| formula | functional | valence-band edge of CsBr above that of La₂O₃ [eV] |
|---|---|---|
| CsBr(110) on a cubic La₂O₃(110) substrate | ML-r2SCAN+rVV10 with HSE06 band edges | -0.69 |